ML-r²SCAN with HSE06's shift gives amorphous Zr62Mg38 oxide (remark: a learned potential made the glass; this method failed a lab check) a predicted band gap energy by the Tauc method of 5.28 eV.
ML-r²SCAN with HSE06's shift gives amorphous indium silicon titanium oxide (In0.38Si0.38Ti0.24O1.81) (remark: a learned potential made the glass; this method failed a lab check) a predicted band gap energy by the Tauc method of 4.23 eV.